Machine-learning estimates, not calculations

Interstitial Mn diffusion in Ga2O3 (space group C2/m) (β-phase, charge +1) was studied in surrogate r2SCAN, where its diffusion barrier equals 0.32 eV. Within estimated r2SCAN, mobile interstitial Pt [+1] in SnO2 (rutile) is found to have a migration barrier of 0.64 eV. Si_int in charge state +2 in HfO2 (monoclinic) was studied in ML-predicted r2SCAN, where its migration barrier equals 2.69 eV. Within estimated r2SCAN, Ni on interstitial sites with charge +2 in GaP (zinc-blende) is found to have a migration barrier of 0.91 eV.